Estimates, from a fitted model

ML-estimated band gap E_g [electron volts]
Mg2.76P2Zn0.24 (Ia-3, #206) is 1.87
Bi4BrI0.1Cl2.9O4 is 2.85
Sr0.04Ca0.96MgC2O6 (R-3, #148) is 6.86
TbIn3S5.98O0.02 is 1.18
Bi1.85Sb0.15Te2S is 0.28
Cs4CuSb2Br12 is 1.22
Pnna GeSb0.9Y0.1Se is 1.01
Cd0.61Zn0.5S0.5Se0.39 is 2.04
H16PdC4.25O0.75N2Cl4 is 3.29
Mg2Ga2Te2S3 is 2.60
lutetium zinc sulfide (Lu2ZnS4) (Fd-3m, #227) is 2.51
La2MgPO6 is 5.57
cesium terbium rubidium telluride (CsTb2Rb3Te5) is 1.84
CsPb0.9Sn0.1I3 is 1.63
Bi0.36Sb1.64Te2.73S0.27 is 0.29
Ca2HoCoTe2O11 is 2.72